# Predictions of a model fitted to DFT for real and hypothetical materials

With ML-HSEsol, we obtain for Rb2MoAsPO9 (#137) (remark: without LO-TO splitting) a highest optical phonon frequency at Γ of 1164 1/cm.